Formula & Space group & System & Method & Remark & Result \\
\hline
KTaO₃/LaAl₀.₂₅Sc₀.₇₅O₃ heterostructure (substrate: Ba₀.₅Pb₀.₅ZrO₃(001)) & - & - & an ML model of a dielectric-dependent hybrid + SOC & this method failed a lab check & conduction-band edge of LaAl₀.₂₅Sc₀.₇₅O₃ above that of KTaO₃ 2.42 eV \\
monoclinic Sn₂Li₂Te₃ & #12 & (2 0 -1) facet & ML-r2SCAN+rVV10 & - & valence band maximum below the vacuum level 4.07 eV \\
monoclinic C₁₇H₁₇BrO₅ & #4 & - & ML-r2SCAN+rVV10 & - & hole mass 12.2 m₀ \\
rhombohedral Ni₇V₇Mn₁₅Sr₁₆O₁₆ & #161 & - & ML-r2SCAN+U & - & bulk elastic modulus 76 GPa \\
monoclinic Hf₂Ca₄TeSe₇ & #12 & - & ML-r2SCAN and r2SCAN+rVV10 & - & low-frequency dielectric constant 19.5 \\
AgPaO3 & R-3c & Fe on Pa's site & ML-HSE06 & further charges may be stable & transition level ε(+1/0) measured from the VBM 0.27 eV \\
GdMoO5 & P21/c & - & ML-HSE06 & - & high-frequency dielectric constant ε∞ 3.44 \\
amorphous Sb45Ge14Se41 & - & - & ML-r2SCAN with HSE06's shift & a learned potential made the glass; this method failed a lab check & estimated optical band gap (Tauc) 0.60 eV \\